Values estimated by a neural network for materials that may not exist

ML-HSE06+SOC run on CdS0.875Se0.125/Si0.375Ge0.625 heterojunction grown on Si0.875Sn0.125(110) (remark: this method failed a lab check) finished: electron barrier from the first layer into the second = 0.48 eV
ML-HSE06+SOC run on In0.0625Ga0.9375As/In0.0625Ga0.9375As0.625Sb0.375 heterojunction grown on GaAs(001) (remark: this method failed a lab check) finished: electron barrier from the first layer into the second = 0.14 eV